A fitted model's guesses for possibly hypothetical materials (not first-principles results):

Calculations on the CaCO3 (10−14)–Cd (0001) interface with ML-r2SCAN+rVV10 (remark: this method failed a lab check) yield an ideal work of separation of 0.40 J m-2.
Calculations on double-layer OsNI with ML-r2SCAN+rVV10 (remark: this method failed a lab check) yield a W_sep of 0.320 J m-2.
With ML-r2SCAN with HSE06 band edges, we obtain for a Na interstitial in Na2GdIO6 in P2_1/c (remark: further charges may be stable) a (0/-) charge transition level above the VBM of 3.68 eV.
With ML-DFT-r2SCAN, we obtain for Pt6Tl2B in P4/mmm a shear modulus G of 34.1 GPa.
Calculations on the BaSn0.5Ge0.5O3/BaZrO3 heterojunction grown on Ca0.5Pb0.5HfO3(001) with an ML model of a dielectric-dependent hybrid with spin–orbit coupling (remark: this method failed a lab check) yield a valence band lineup (BaSn0.5Ge0.5O3 measured from BaZrO3) of 0.22 eV.
Calculations on the (130) surface of Pd3Ga2 in Cmcm with ML-RPBE yield a ΔE_ads(CO) at the RPBE level of -0.80 eV.
Calculations on monolayer SnO on a Pt (110) electrode with ML-r2SCAN+rVV10 with HSE06 band edges (remark: this method failed a lab check) yield a Schottky barrier Φ_n of 2.16 eV.
Calculations on amorphous Ge32Te25Se43 with ML-r2SCAN+rVV10 (remark: a learned potential made the glass) yield a mass per unit volume of 4.67 g/cm3.
Calculations on lead zinc tungstate (Pb2ZnWO6) in Fm-3m with ML-r2SCAN+U yield an effective mass (holes) of 1.03 m_0.
Calculations on a-(Ta2O5)0.653(MgO)0.347 with ML-DFT-r2SCAN (remark: a learned potential made the glass) yield a static dielectric constant ε_0 of 17.3.
With ML-r2SCAN+rVV10, we obtain for FrSrAsS4 in P21/m an effective mass (holes) of 1.28 m_0.
With ML-r2SCAN and HSE06, we obtain for MnZrO2(O2) in Cm a low-frequency dielectric constant of 22.0.
With ML-HSE06 with spin–orbit coupling, we obtain for the In0.0625Ga0.9375As0.5P0.5/In0.0625Ga0.9375As0.875P0.125 heterojunction grown on GaSb(001) (remark: this method failed a lab check) a conduction band lineup (In0.0625Ga0.9375As0.875P0.125 measured from In0.0625Ga0.9375As0.5P0.5) of -0.12 eV.
With ML-r2SCAN+U+rVV10, we obtain for Li2CoO3 in C2/m a shear modulus G of 92 GPa.
With ML-r2SCAN+rVV10, we obtain for monolayer MoS2 on a NbN (100) electrode an energy per unit area to separate the interface into unrelaxed slabs of 1.23 J m-2.
With ML-r2SCAN with hybrid band edges, we obtain for amorphous MgO/Ge7Sn (remark: a learned potential made the glass; this method failed a lab check) a conduction band offset (CBO, barrier for electrons) of 2.73 eV.
With ML-DFT-r2SCAN, we obtain for the (11-20) surface of Sr2PtGa in R3m an E_vac − E_F of 2.79 eV.
With ML-DFT-r2SCAN, we obtain for Sn in Cu at 450 K a grain boundary segregation free energy of -0.63 eV.
With ML-r2SCAN+rVV10, we obtain for amorphous Ge35Se35Ti30 (remark: a learned potential made the glass) a mass per unit volume of 4.94 g/cm3.
With ML-DFT-r2SCAN, we obtain for a (001)-oriented Ta2C2O7 surface in C2/m (from the bulk band edges) an ionisation energy of 7.48 eV.
Calculations on a (011)-oriented Ca2CuWO6 surface in P-1 (from the bulk band edges) with ML-DFT-r2SCAN yield an ionisation energy of 4.69 eV.
Calculations on AlBa on an amorphous Al2O3 substrate with ML-DFT-r2SCAN (remark: a learned potential made the glass) yield a work per unit area to separate the interface without relaxation of 1.74 J m-2.
Calculations on Cr(110) on Li2CO3(001) (zabuyelite structure) with ML-r2SCAN+rVV10 (remark: this method failed a lab check) yield an ideal work of separation of 0.50 J m-2.
With ML-r2SCAN with HSE06 band edges, we obtain for ZrAs deposited on Ge (100) (remark: this method failed a lab check) a Schottky barrier Φ_n of 0.45 eV.
With ML-DFT-r2SCAN, we obtain for the (40-1) surface of Fe5Mn7 in C2/m an E_vac − E_F of 4.18 eV.
With ML-r2SCAN+rVV10 with HSE06 band edges, we obtain for the ThO2 (111)–Re (0001) interface a Schottky barrier Φ_n of 2.26 eV.
With ML-HSE06 with spin–orbit coupling, we obtain for In0.3125Ga0.6875As0.75Sb0.25/In0.6875Ga0.3125As on InP(001) (remark: this method failed a lab check) a conduction band lineup (In0.6875Ga0.3125As measured from In0.3125Ga0.6875As0.75Sb0.25) of -0.24 eV.
Calculations on ordered Cs0.5K0.5OH in P2_1 with ML-r2SCAN+rVV10 yield a B_0 of 25.7 GPa.
Calculations on Ca4Si4Pd3Rh in Pma2 with ML-DFT-r2SCAN yield a predicted band-gap energy of 0.00 eV.
Calculations on the hexagonal YB2 (10-10)/hexagonal YScO3 (10-10) contact with ML-r2SCAN+rVV10 with HSE06 band edges (remark: this method failed a lab check) yield a Schottky barrier Φ_n of 1.07 eV.
With ML-r2SCAN+rVV10 with HSE06 band edges, we obtain for an orthorhombic GdAlO3 (100)/cubic NaCl (110) stack (remark: 4f levels left out) a valence band lineup (GdAlO3 measured from NaCl) of 0.66 eV.
Calculations on NaIrSn2 in Cmcm with ML-DFT-r2SCAN yield a predicted band-gap energy of 0.00 eV.